These calculated values have been blurred a little, so none is exact

Compound	System	Theory	Remark	Result
gallium antimonide	Te_{Sb}-H_{i} associate	approximate HSE	the host may rearrange around Te_Sb–H_i(0); the host may rearrange around H_i(-1)	complex binding energy for Te_{Sb}^{+1} + H_{i}^{-1} -> (Te_{Sb}-H_{i})^{0} (energy cost of separating the pair) 1.01 eV
low quartz (silica)	Ge_{Si}-V_{O} associate	approximate HSE	-	complex binding energy for neutral pair from neutral constituents (energy cost of separating the pair) 1.23 eV